Estimates from a network trained on simulations

ML-DFT (r2SCAN) run on orthorhombic CaSn₂Zn₂ (#63) finished: imaginary part of the dielectric constant due to interband transitions at 0.75 eV = 65
ML-DFT (r2SCAN) run on hexagonal Al₂Li₃PtY₃ (#189) finished: imaginary part of the dielectric constant due to interband transitions at 0.75 eV = 41
ML-DFT (r2SCAN) run on Sr8Zn2AgAu (I4/mmm) finished: imaginary part of the dielectric constant due to interband transitions at 0.75 eV = 37
ML-DFT (r2SCAN) run on tetragonal Ca₄Hg₃Sn (#123) finished: imaginary part of the dielectric constant due to interband transitions at 0.75 eV = 30
ML-DFT (r2SCAN) run on cubic Ba₂Ca₆IrTe (#225) finished: imaginary part of the dielectric constant due to interband transitions at 0.75 eV = 22
ML-DFT (r2SCAN) run on orthorhombic NiPtSnZn₃Zr₃ (#25) finished: imaginary part of the dielectric constant due to interband transitions at 0.75 eV = 36
ML-DFT (r2SCAN) run on Sr2Ni7P4 (Pmn21) finished: imaginary part of the dielectric constant due to interband transitions at 0.75 eV = 44
ML-DFT (r2SCAN) run on Al3InFeNi6Pd6 (R3) finished: imaginary part of the dielectric constant due to interband transitions at 0.75 eV = 46
ML-DFT (r2SCAN) run on tetragonal AgBe₅In₄ (#123) finished: imaginary part of the dielectric constant due to interband transitions at 0.75 eV = 55
ML-DFT (r2SCAN) run on Y3ScFe8C8 (I4/mmm) finished: imaginary part of the dielectric constant due to interband transitions at 0.75 eV = 36
ML-DFT (r2SCAN) run on tetragonal STeU (#129) finished: imaginary part of the dielectric constant due to interband transitions at 0.75 eV = 12
ML-DFT (r2SCAN) run on tetragonal Al₅Au₂Cu₄Mg₄ (#129) finished: imaginary part of the dielectric constant due to interband transitions at 0.75 eV = 63
ML-DFT (r2SCAN) run on orthorhombic HgLuSr₄ (#58) finished: imaginary part of the dielectric constant due to interband transitions at 0.75 eV = 39
ML-DFT (r2SCAN) run on Sr2PdAu4Ga3 (P-4m2) finished: imaginary part of the dielectric constant due to interband transitions at 0.75 eV = 48
ML-DFT (r2SCAN) run on cubic CoGaSn (#216) finished: imaginary part of the dielectric constant due to interband transitions at 0.75 eV = 22
ML-DFT (r2SCAN) run on orthorhombic GeNdPd₂ (#62) finished: imaginary part of the dielectric constant due to interband transitions at 0.75 eV = 34
ML-DFT (r2SCAN) run on cubic BiIrPt (#216) finished: imaginary part of the dielectric constant due to interband transitions at 0.75 eV = 52
ML-DFT (r2SCAN) run on Zr4RhZn (C2/m) finished: imaginary part of the dielectric constant due to interband transitions at 0.75 eV = 57
ML-DFT (r2SCAN) run on Sn3Ir2Ge (P4/mmm) finished: imaginary part of the dielectric constant due to interband transitions at 0.75 eV = 42
ML-DFT (r2SCAN) run on SrMg2AgSb2Pd3 (R3) finished: imaginary part of the dielectric constant due to interband transitions at 0.75 eV = 29
ML-DFT (r2SCAN) run on orthorhombic CdIn₄MgSn₄ (#17) finished: imaginary part of the dielectric constant due to interband transitions at 0.75 eV = 105
ML-DFT (r2SCAN) run on SrLa3Ga3CuAs (P4mm) finished: imaginary part of the dielectric constant due to interband transitions at 0.75 eV = 29
ML-DFT (r2SCAN) run on orthorhombic AuHf₆Rh₅ (#65) finished: imaginary part of the dielectric constant due to interband transitions at 0.75 eV = 39
ML-DFT (r2SCAN) run on Mg3Te12Na (P4/mmm) finished: imaginary part of the dielectric constant due to interband transitions at 0.75 eV = 48
ML-DFT (r2SCAN) run on tetragonal CaPd₂Sc (#123) finished: imaginary part of the dielectric constant due to interband transitions at 0.75 eV = 28
ML-DFT (r2SCAN) run on orthorhombic IrPd₂Ti₈ (#71) finished: imaginary part of the dielectric constant due to interband transitions at 0.75 eV = 53
ML-DFT (r2SCAN) run on tetragonal GaPd₁₂Zr₃ (#123) finished: imaginary part of the dielectric constant due to interband transitions at 0.75 eV = 16
ML-DFT (r2SCAN) run on tetragonal AuHfMo₂ (#123) finished: imaginary part of the dielectric constant due to interband transitions at 0.75 eV = 46
ML-DFT (r2SCAN) run on GaZr4Se8 (R-3m) finished: imaginary part of the dielectric constant due to interband transitions at 0.75 eV = 2.2
ML-DFT (r2SCAN) run on Ir5Ga3 (Cmmm) finished: imaginary part of the dielectric constant due to interband transitions at 0.75 eV = 52
ML-DFT (r2SCAN) run on orthorhombic Ca₃Cu₁₁ (#71) finished: imaginary part of the dielectric constant due to interband transitions at 0.75 eV = 55
ML-DFT (r2SCAN) run on cubic CuInScY (#216) finished: imaginary part of the dielectric constant due to interband transitions at 0.75 eV = 31